Approximate values: calculated results with some random noise added.

The approximate r2SCAN+rVV10 with HSE06 band edges functional places the hole barrier from the lower sheet into the upper for SbI3 on GaSe (remark: this method failed a lab check: barrier for holes) at about 0.12 eV.
Turning to the interface of InxGa1−xAs (x = 0.25) with GaAs1−xPx (x = 0.3125) on GaAs(110), the approximate HSE06 + spin-orbit coupling electron barrier from the first layer into the second amounts to 0.40 eV.
For the Sc-Ga pair (Sc_{Al}–Ga_{Al}) in Al1 N1, we find the approximate r2SCAN meta-GGA lowest energy found relative to the nearest pair (charge 0, 4.37 Å apart) to be 0.02 eV.
Turning to P for Ge in plane 2 (site 4, with 2 Ge and 2 Si as neighbours) at a contact of amorphous Ti0.33(Si,Ge)0.67 on Si0.5Ge0.5, sample 3, the approximate HSE06 + spin-orbit coupling segregation energy from the bulk amounts to about -0.52 eV.
The approximate r2SCAN meta-GGA binding energy (positive if they attract) (W_Hf(-1) + Zr_Hf(0) → W_Hf–Zr_Hf(-1)) for the Zr-W pair (Zr_{Hf}–W_{Hf}) in monoclinic HfO2 is -0.07 eV.
Note that the approximate HSE06 hybrid DFT segregation energy (from the interior of In0.5Al0.5As) for Te incorporated on As or P sites at the In0.5Al0.5As/InP(001) heterojunction interface (1.43×10¹⁴ cm⁻²) is 0.0 eV.
Approximate r2SCAN meta-GGA | the N-F pair (N_{O}–F_{O}) in Hf1 O4 Si1 (I41/amd) | lowest energy found relative to the nearest pair (charge 0, 4.03 Å apart) | about 0.38 eV
For the binding energy (positive if they attract) (N_O(+1) + Sc_Mg(+1) → N_O–Sc_Mg(+2)) of the Sc-N pair (Sc_{Mg}–N_{O}) in Mg1 O1, approximate PBE0 yields about -0.60 eV.
Checked the approximate r2SCAN meta-GGA migration barrier (within the (0 0 1) plane) for Al interstitial migration in ordered zinc-blende InGaAs2 (P-4m2, 3+ charge state) and got 1.58 eV.
In the approximate HSE06 hybrid DFT description of Hf on Al's site next to Si on Al's site in wurtzite AlN (P63mc), the binding energy (positive if they attract) (between neutral defects) is 1.1 eV.
With exchange and correlation described by approximate r2SCAN+rVV10 with HSE06 band edges, the conduction offset (film less substrate) for monoclinic AlGa3N4(010) [wurtzite (11-20)]/tetragonal Ga2AsP(100) [zincblende (110)] is 0.69 eV.
Turning to Br as an interstitial at the interface of Ge on Si(110) (0.8×10¹⁴ per cm²) (remark: another sort of site lies lower), the approximate r2SCAN meta-GGA segregation energy (from the interior of Si) amounts to about -0.4 eV.
This section concerns the interface of InxGa1−xP (x = 0.625) with GaAs on GaAs(110), whose hole barrier from the first layer into the second in approximate HSE06 + spin-orbit coupling is -0.44 eV.
According to approximate r2SCAN meta-GGA, the solute-vacancy binding energy (positive if they attract) for diffusion of Al-site Zn via Al vacancies in Al equals about 0.15 eV.
Method: approximate r2SCAN meta-GGA; property: activation energy of diffusion; structure: diffusion of Ti-site Pd via Ti vacancies in hcp Ti (P63/mmc); value: about 3.4 eV.
The approximate r2SCAN meta-GGA value of the upper bound on the migration barrier (in all three dimensions) for Ca interstitial migration in rutile SnO2 (P42/mnm, 2+ charge state) is 1.91 eV.
